Surrogate-model predictions

{"compound": "α-quartz SiO2", "space_group": "P3221", "system": "interstitial F next to interstitial vanadium (V, which isn't a vacancy)", "method": "ML-estimated HSE06", "remark": "shallow levels aren't counted", "(2+/1+) double donor level above the valence band [eV]": 0.13}
{"compound": "zirconium(IV) silicate", "space_group": "#141", "system": "Be-vacancy pair (Be_Si–Va_O)", "method": "ML-HSE06", "remark": "shallow levels aren't counted", "(0/2−) transition level above the valence band [eV]": 4.87}
{"compound": "4H-SiC", "space_group": "P63mc", "system": "Se on Si's site next to Sn on C's site", "method": "ML-predicted HSE06", "remark": "shallow levels aren't counted", "(2+/1+) double donor level above the valence band [eV]": 1.93}
{"compound": "ceria (ceric oxide)", "space_group": "#225", "system": "Ga-Na pair (Ga_Ce–Naᵢ)", "method": "ML-HSE06", "remark": "shallow levels aren't counted", "(1+/0) donor level above the valence band [eV]": 0.73}